Y8TaNbCo2Si12 in #115 / ML-r2SCAN / predicted band gap 0.00 eV
1L-MoSSe (Se side down) on a MoSi2(110) electrode / ML-r2SCAN+rVV10 / unrelaxed work of separation 0.77 J/m²
Ga7Cu24Ge in P63/mmc / ML-r2SCAN (remark: without LO-TO splitting) / highest zone-center phonon 267 cm⁻¹
FrRbGe6As6 in #1 / ML-r2SCAN / electron effective mass 0.44 electron masses
Ba2CaSc in #12 / ML-r2SCAN+rVV10 / formation energy 0.11 eV per atom
Mg3B7O13Br in #219 / ML-r2SCAN+U / hole mass 9.9 m_e
WMo3N4 in #186 / ML-PBEsol / shear modulus 222 GPa
CoGaAl in #216 / ML-r2SCAN / phonon-limited resistivity at 300 K 10.0 μΩ cm
Co4Ag9Mo8Se4S3 in #81 / ML-HSE06 / formation energy -0.20 eV per atom
Cs2MnWN4 in #36 / ML-r2SCAN / hole mass 2.13 m_e
amorphous Ti62Ge20Mg11In7 oxide / ML-r2SCAN+rVV10 (remark: a learned potential made the glass) / formation energy -2.86 eV/atom
FrAgCoSe2 in I-4m2 / ML-r2SCAN / formation energy -0.66 eV per atom
CsBeH3 in #12, (001) face, from the bulk band edges / ML-HSE06 / ionization energy 5.13 eV
TiCu3NiBi3Ru4 in C2/m / ML-r2SCAN / bulk modulus 127 GPa
NaLiH12C8N6 in #33 / ML-r2SCAN+rVV10 / electron effective mass 3.1 electron masses
La16ScAl3Au in I4/mmm / ML-r2SCAN / formation energy -0.18 eV per atom